ML-r²SCAN+rVV10 gives the Tl–Te antisite pair in TlTe (thallium monotelluride) (space group Fm-3m) (charge: 0) an energy to exchange two nearby atoms of 1.1 eV.
ML-r2SCAN gives the (01-15) surface of DyNi12B6 (space group R-3m) a work function of 4.6 eV.
ML-r²SCAN+rVV10 with HSE06 band edges gives 1L tin monosulfide on an iron (110) electrode (remark: this method failed a lab check) an electron barrier of 0.9 eV.
ML-G0W0 with spin-orbit coupling predicts that Ba2Si4Te3Se7 (space group P-1) has an estimated band gap of 2.8 eV.